ML-DFT-r2SCAN gives a (010)-oriented La₃P₂Cl surface (space group #71) an electron work function of 2.31 eV.

ML-r²SCAN+rVV10 predicts that a (001)-oriented Li₅Pt₂ surface (space group #57) has an electron work function of 3.02 eV.